Compound; Symmetry; Theory; Result
Pb4MgS5(001); I4/m; ML-DFT (r2SCAN); energy of oxygen adsorption with the regularized-restored SCAN (r²SCAN) functional 1.70 eV
Rb4PuF5; I4; ML-DFT (r2SCAN); mh 19.7 m₀